AlCdInSc₂Se₅Te₂ (P-1, #2) by ML-r2SCAN+rVV10 => mh 0.87 m_e